Surrogate-model predictions

{"compound": "rutile SnO2", "system": "missing O atom beside a C atom occupying an O site", "method": "ML-HSE06", "remark": "shallow levels aren't counted", "transition level above valence band (+1/0) [eV]": 2.6}
{"compound": "cubic Y2O3", "space_group": "Ia-3", "system": "F on O's site next to interstitial vanadium (V, which isn't a vacancy)", "method": "ML-DFT-HSE06", "remark": "shallow levels aren't counted", "(0/−) CTL above the VBM [eV]": 4.96}